According to ML-DFT-r2SCAN, BaTh(BO3)2 (R-3) has an elastic anisotropy index Aᵁ of 3.
According to ML-DFT-r2SCAN, Sc2NiPtCu2Si2 (P-4m2, No. 115) has an elastic anisotropy index Aᵁ of 2.9.